ML-r2SCAN predicts that Y₂Ni₄CuP₃ [P4₂/nnm] has an interband part of Im ε(ω) at a photon energy of 1.5 eV of 17.6.